Learned estimates of DFT results (not first-principles results).

compound  theory  remark  result
β-AlIn0.25Ga0.75O3/β-Al0.25In0.25Ga1.5O3 heterojunction (substrate: β-Al0.25Ga1.75O3(010))  an ML model of a dielectric-dependent hybrid + SOC  this method failed a lab check  VBO (β-AlIn0.25Ga0.75O3 relative to β-Al0.25In0.25Ga1.5O3) -0.1 eV
Sr0.5Pb0.5TiO3/La0.5Bi0.5ScO3 heterojunction (substrate: KTa0.5Nb0.5O3(001))  an ML model of a dielectric-dependent hybrid + SOC  this method failed a lab check  VBO (Sr0.5Pb0.5TiO3 relative to La0.5Bi0.5ScO3) 0.1 eV
PbZr0.25Sn0.75O3/Y0.5Bi0.5ScO3 heterojunction (substrate: SrTiO3(001))  an ML model of a dielectric-dependent hybrid + SOC  this method failed a lab check  VBO (PbZr0.25Sn0.75O3 relative to Y0.5Bi0.5ScO3) -0.4 eV
K0.5Ag0.5TaO3/BiScO3 heterojunction (substrate: YLuO3(001))  an ML model of a dielectric-dependent hybrid + SOC  this method failed a lab check  VBO (K0.5Ag0.5TaO3 relative to BiScO3) -0.5 eV
β-Al0.75In0.5Ga0.75O3/β-AlIn0.25Ga0.75O3 heterojunction (substrate: β-In0.25Ga1.75O3(010))  an ML model of a dielectric-dependent hybrid + SOC  this method failed a lab check  VBO (β-Al0.75In0.5Ga0.75O3 relative to β-AlIn0.25Ga0.75O3) 0.1 eV
KTa0.25Nb0.75O3/NaNbO3 heterojunction (substrate: LaAl0.75Sc0.25O3(001))  an ML model of a dielectric-dependent hybrid + SOC  this method failed a lab check  VBO (KTa0.25Nb0.75O3 relative to NaNbO3) 0.1 eV
β-Al1.25In0.5Ga0.25O3/β-In0.25Ga1.75O3 heterojunction (substrate: β-Al0.25Ga1.75O3(001))  an ML model of a dielectric-dependent hybrid + SOC  this method failed a lab check  VBO (β-Al1.25In0.5Ga0.25O3 relative to β-In0.25Ga1.75O3) -0.1 eV
YSc0.25In0.75O3/BaTiO3 on LaScO3(001)  an ML model of a dielectric-dependent hybrid + SOC  this method failed a lab check  VBO (YSc0.25In0.75O3 relative to BaTiO3) -0.3 eV
β-AlIn0.25Ga0.75O3/β-Al0.5In0.25Ga1.25O3 heterojunction (substrate: β-Al0.5In0.25Ga1.25O3(001))  an ML model of a dielectric-dependent hybrid + SOC  this method failed a lab check  VBO (β-AlIn0.25Ga0.75O3 relative to β-Al0.5In0.25Ga1.25O3) -0.2 eV
β-Ga2O3/β-Al0.25Ga1.75O3 on β-Al0.5In0.25Ga1.25O3(001)  an ML model of a dielectric-dependent hybrid + SOC  this method failed a lab check  VBO (β-Ga2O3 relative to β-Al0.25Ga1.75O3) 0.0 eV
PbZr0.75Ge0.25O3/La0.5Y0.5LuO3 on La0.5Y0.5ScO3(001)  an ML model of a dielectric-dependent hybrid + SOC  this method failed a lab check  VBO (PbZr0.75Ge0.25O3 relative to La0.5Y0.5LuO3) 0.1 eV
AgTa0.75Nb0.25O3/NaSbO3 on Sr0.5Pb0.5Sn0.75Ti0.25O3(001)  an ML model of a dielectric-dependent hybrid + SOC  this method failed a lab check  VBO (AgTa0.75Nb0.25O3 relative to NaSbO3) 1.1 eV